Machine-learning estimates, not calculations

estimated HSE06 predicts that Al in place of one Si atom paired with a Ni interstitial in sinoite (Si2N2O) has a neutral-state association energy of 2.84 eV. ML-estimated HSE06 gives Ba on Ga's site next to Na on Ga's site in zinc-blende GaAs (F-43m) a stabilization energy of the pair in Ba_Ga(0) + Na_Ga(-2) → Ba_Ga–Na_Ga(-2) of 0.35 eV. ML-HSE06 gives the first-neighbour pair formed by F substituting for Ge and the N-on-Ge substitution in diamond-cubic Ge a fixed-charge binding energy for F_Ge(+1) + N_Ge(+1) → F_Ge–N_Ge(+2) of 2.58 eV. ML-HSE06 gives Li substituting for Hf next to a Lu atom occupying a Hf site in monoclinic HfO2 an energy lowering upon pairing, Li_Hf(-1) + Lu_Hf(-1) → Li_Hf–Lu_Hf(-2) of 0.22 eV. estimated HSE06 gives a nearest-neighbor pair of a K_In substitution and Ga at a Zn site in crystalline InGaZnO4, with Ga and Zn ordered in rows an energy gain upon Ga_Zn(+1) + K_In(+1) → Ga_Zn–K_In(+2) of -0.13 eV. ML-predicted HSE06 predicts that a nearest-neighbor pair of an iron atom at an interstitial site and interstitial iron in diamond cubic Si (Fd-3m) has a pair binding energy at total charge 0 of 0.35 eV. surrogate HSE06 predicts that a complex of F substituting for O and an extra, interstitial Li atom in A-La2O3 has a complex binding energy for total charge +2 of -0.12 eV. ML-HSE06 predicts that a P_Mo substitution paired with interstitial sodium in 2H-MoS2 (P63/mmc) has a binding energy of the 0 complex of 0.68 eV. ML-estimated HSE06 predicts that substitutional Se on the C sublattice beside substitutional Ga on the C sublattice in diamond has a binding energy (positive if they attract) (Fermi level at the conduction band's bottom) of -0.04 eV. ML-predicted HSE06 gives a chromium atom at an interstitial site beside an arsenic atom occupying a silicon site in 4H-SiC a binding energy (attraction positive) for As_Si(+1) + Cr_i(0) → As_Si–Cr_i(+1) of 0.23 eV. ML-estimated HSE06 gives a nearest-neighbor pair of substitutional Ta on the Al sublattice and Si substituting for Al in rhombohedral LaAlO3 a binding energy (positive if they attract) (between neutral defects) of 0.17 eV. estimated HSE06 predicts that P at a Ge site next to Se on the Ge site in SiGe, ordered as zinc blende (the real alloy is random) has a binding energy (positive if they attract) (P_Ge(+1) + Se_Ge(+1) → P_Ge–Se_Ge(+2)) of -0.17 eV. ML-predicted HSE06 gives a Cl atom at an interstitial site beside substitutional Cl on the F sublattice in alpha-CaF2 a binding energy of the 0 complex of 0.61 eV. surrogate HSE06 gives Mo at a Ga site paired with substitutional Ti on the Ga sublattice in β-Ga2O3 a reaction energy gain for Mo_Ga(+3) + Ti_Ga(+1) → Mo_Ga–Ti_Ga(+4) of -1 eV. ML-estimated HSE06 gives the Sc_Hf-Cr_i pair in Hf0.5Zr0.5O2 in hafnia's polar orthorhombic form, with Hf and Zr in alternate (001) planes a binding energy (positive if they attract) (between neutral defects) of 3.51 eV. ML-estimated HSE06 predicts that Cl on N's site next to interstitial Ni in cubic BN has a Fermi-level-dependent binding energy at the conduction band's bottom of 2.72 eV.